Output of a DFT surrogate for known or invented materials (not simulated directly):

Q: What does ML-PBEsol with spin–orbit coupling give for BiW3 (space group Pm-3n, #223)?
A: The bulk resistivity at room temperature is 36.4 μΩ·cm.

Task: estimate the ML-DFT (r2SCAN) result for Cu3Ga6Hf3Rh (space group Pm, #6).
Answer: bulk resistivity at room temperature 33.2 μΩ·cm

Task: estimate the ML-DFT (r2SCAN) result for Ba3Pd3Zn (space group C2/m).
Answer: bulk resistivity at room temperature 52 μΩ·cm

Task: estimate the ML-DFT (r2SCAN) result for Y3Rh4Sn4 (space group C2/m).
Answer: bulk resistivity at room temperature 62 μΩ·cm

Task: estimate the ML-DFT (r2SCAN) result for Au5Fe8GaPd12 (space group P3m1, #156).
Answer: bulk resistivity at room temperature 10.5 μΩ·cm

Task: estimate the ML-DFT (PBEsol) result for NbW4 (space group C2/m, #12).
Answer: bulk resistivity at room temperature 4.49 μΩ·cm

Q: What does ML-DFT (r2SCAN) give for Pt2Sn (space group Pnma, #62)?
A: The bulk resistivity at room temperature is 23.0 μΩ·cm.

Q: What does ML-DFT (r2SCAN) give for RuRh2Zn3 (space group P-3m1)?
A: The bulk resistivity at room temperature is 8.0 μΩ·cm.

Q: What does ML-DFT (r2SCAN) give for Cu2Ni3Pt13 (space group P31m, #157)?
A: The bulk resistivity at room temperature is 15.2 μΩ·cm.

Task: estimate the ML-DFT (r2SCAN) result for CaPdGa (space group Pbcm).
Answer: bulk resistivity at room temperature 28.7 μΩ·cm

Q: What does ML-DFT (r2SCAN) give for GePt3Ti2 (space group C2221, #20)?
A: The bulk resistivity at room temperature is 64 μΩ·cm.

Q: What does ML-DFT (r2SCAN) give for Fe2Ga4Hf3 (space group C2/m, #12)?
A: The bulk resistivity at room temperature is 77 μΩ·cm.

Task: estimate the ML-DFT (r2SCAN) result for Ag4CuNi4Zn7 (space group Cmc21, #36).
Answer: bulk resistivity at room temperature 7.7 μΩ·cm

Task: estimate the ML-PBEsol with spin–orbit coupling result for BiCo (space group P63/mmc, #194).
Answer: bulk resistivity at room temperature 31.1 μΩ·cm

Q: What does ML-DFT (PBEsol) give for Ag3Au6Ti8Zr4 (space group Pmm2, #25)?
A: The bulk resistivity at room temperature is 81 μΩ·cm.

Q: What does ML-DFT (r2SCAN) give for InN4Zr3 (space group R-3m, #166)?
A: The bulk resistivity at room temperature is 60 μΩ·cm.

Task: estimate the ML-DFT (r2SCAN) result for C10Na4Si3Zr6 (space group Pm, #6).
Answer: bulk resistivity at room temperature 40.0 μΩ·cm

Task: estimate the ML-DFT (PBEsol) result for Hf4IrNi (space group Cmm2, #35).
Answer: bulk resistivity at room temperature 104 μΩ·cm

Q: What does ML-DFT (PBEsol) give for B5Ca4Pd5 (space group Cmcm, #63)?
A: The bulk resistivity at room temperature is 49 μΩ·cm.

Q: What does ML-DFT (r2SCAN) give for AlCd (space group Pm-3m, #221)?
A: The bulk resistivity at room temperature is 5.3 μΩ·cm.

Task: estimate the ML-DFT (PBEsol) result for LaSr7 (space group Fm-3m, #225).
Answer: bulk resistivity at room temperature 50 μΩ·cm

Q: What does ML-DFT (r2SCAN) give for CInTa2 (space group P63/mmc, #194)?
A: The bulk resistivity at room temperature is 18.3 μΩ·cm.

Task: estimate the ML-DFT (r2SCAN) result for AgAlIn8Mg4 (space group P4/m, #83).
Answer: bulk resistivity at room temperature 13.1 μΩ·cm

Q: What does ML-DFT (r2SCAN) give for Fe4KSr8Zn (space group Fmmm, #69)?
A: The bulk resistivity at room temperature is 71 μΩ·cm.